Estimated by a model fitted to DFT

compound, functional, remark, work of separation [J/m²]
Pm-3m ThRh3(100) on Pnma Cr3C2(101), ML-predicted r2SCAN+rVV10, -, 4.24
hexagonal Dy(0001)/A15 W(111) stack, ML-predicted r2SCAN+rVV10, -, 4.24
R-3m SnSb2Te4(0001) on R-3m KPrO2(10-14), ML-predicted r2SCAN+rVV10, -, 0.45
tetragonal TiAlN₂(001) [rock salt (100)]/cubic Fe₃O₄(100) stack, ML-predicted r2SCAN+rVV10, -, 3.72
hexagonal TiB₂(101̄1)/orthorhombic In₄Se₃(100) stack, ML-predicted r2SCAN+rVV10, this method failed a lab check: work of separation, 1.64
Fm-3m HfB12(111) on P63/mmc Ti3SiC2(0001), ML-predicted r2SCAN+rVV10, -, 8.27
Cr(110) on S-ended Ti2SC(0001) (211 MAX structure), ML-predicted r2SCAN+rVV10, "this method has passed no lab check, and failed one on pairs that react", 2.77
tetragonal Hf₂Si(101)/cubic CoSi₂(111) stack, ML-predicted r2SCAN+rVV10, -, 3.59
NaCl-type TbN(100)/orthorhombic ScAlO₃(100) stack, ML-predicted r2SCAN+rVV10, -, 1.47
hexagonal MgB₂(101̄1)/cubic Mg₃P₂(110) stack, ML-predicted r2SCAN+rVV10, this method failed a lab check: work of separation, 1.63
tetragonal ScVO₄(101)/tetragonal Sr₂TiO₄(001) stack, ML-predicted r2SCAN+rVV10, -, 1.16
cubic YB₁₂(110)/orthorhombic ZnSiN₂(010) stack, ML-predicted r2SCAN+rVV10, this method failed a lab check: work of separation, 3.31
I41/amd Sn(110) on Pnma PtGe(011), ML-predicted r2SCAN+rVV10, -, 1.54
cubic LuMg(110)/oP₁₀-CrB₄(101) stack, ML-predicted r2SCAN+rVV10, -, 3.23
tetragonal Cr₅B₃(101)/cubic BaMoO₃(110) stack, ML-predicted r2SCAN+rVV10, -, 2.97
tetragonal Mo₅Si₃(110)/body-centered cubic Nb(100) stack, ML-predicted r2SCAN+rVV10, -, 5.05
Cu3Au-type HfIr₃(111)/orthorhombic perovskite YScO₃(110) stack, ML-predicted r2SCAN+rVV10, this method failed a lab check: work of separation, 2.11
rutile-type RuO₂(100)/orthorhombic Ag₂GeS₃(100) stack, ML-predicted r2SCAN+rVV10, this method failed a lab check: work of separation, 0.45
Im-3m Fe(110) on I41/amd ThCl4(001), ML-predicted r2SCAN+rVV10, this method failed a lab check: work of separation, 0.79
CuAu-type NbIr(100)/tetragonal TiAl(101) stack, ML-predicted r2SCAN+rVV10, -, 5.15
cubic ScB₁₂(110)/cubic GaP(110) stack, ML-predicted r2SCAN+rVV10, this method failed a lab check: work of separation, 2.47
P63/mmc Mo2GaC(0001) on Pm-3n W(111), ML-predicted r2SCAN+rVV10, -, 5.6
cubic antiperovskite Ca₃PN(110)/monoclinic MgWO₄(010) stack, ML-predicted r2SCAN+rVV10, -, 0.74
C15 PrPt₂(110)/cubic ScPt₃(100) stack, ML-predicted r2SCAN+rVV10, -, 3.74
P-62m Pd2Ge(10-10) on P42/mnm MoO2(001), ML-predicted r2SCAN+rVV10, -, 1.8
P63mc InN(11-20) on Fd-3m Ge(110), ML-predicted r2SCAN+rVV10, -, 1.83
trigonal BaMg₂Bi₂(101̄1)/Nowotny–Juza LiZnN(110) stack, ML-predicted r2SCAN+rVV10, -, 1.09
cubic SrHg(100)/ε-Ni₃N(0001) stack, ML-predicted r2SCAN+rVV10, -, 3.08
Ni(001) on MoB(110) (α-MoB structure), ML-predicted r2SCAN+rVV10, "this method has passed no lab check, and failed one on pairs that react", 4.26
hexagonal Ta₄AlC₃(0001)/hexagonal Zr₅Si₃(0001) stack, ML-predicted r2SCAN+rVV10, -, 4.52
Fm-3m ZrN(100) on Pnma LaBO3(101), ML-predicted r2SCAN+rVV10, this method failed a lab check: work of separation, 1.18
cubic Laves phase MgCu₂(100)/orthorhombic Mo₂C(111) stack, ML-predicted r2SCAN+rVV10, -, 3.51